Estimates, from a fitted model

Columns: ML-estimated Debye temperature θ_D [K]; ML-estimated bulk modulus [GPa]; ML-estimated atomic volume [Å³]; ML-estimated thermal conductivity κ [W/(m K)]
Sc4TmAl8 is 480 91 18.85 26.5
FeSiO is 640 164 11.04 10.4
Os4MgPr is 230 193 17.49 8.9
AuAlSe2 is 180 56 23.4 1.15
Re6H5SCl2O is 240 63 13.88 5.2
Si4Nb2S0.8Te0.2 is 500 145 16.00 10.8
NaBi2 is 120 32.7 31.0 22.8
I4/mcm Zr2Ni0.92Fe0.08 is 230 111 18.47 7.6
SrAg2GeSe4 is 180 40.6 25.3 0.51
Mn0.2Sn3.8 is 200 52 26.6 21.3
RhV2C is 510 239 11.48 24.4
BaAs12Pt4 is 270 117 20.3 3.47
HoCdCo4 is 300 126 14.84 16.6
MnTlSb is 150 29.0 25.5 3.15
In2Cs2As3 is 160 23.3 34.3 1.03
SrGa0.64Al0.36Ge is 280 50 24.9 11.2
CeVAs3 is 280 98 19.81 3.00
SrCr2Si2 is 380 73 18.82 5.8
MnRuSi is 460 170 13.28 8.5
Ga2GeSe4 is 220 32.1 25.2 1.46
P63mc Sr7Co0.7Fe2.3 is 160 20.3 38.4 0.87
IrNbPt6 is 290 274 15.08 26.5
Fe5La3O12 is 460 140 12.91 4.32
Nb2B2Mo is 660 270 12.10 57